{"compound": "Ba5CaO6", "space_group": "C2/m", "method": "ML-r2SCAN", "mean polar LO phonon energy [meV]": 51.1}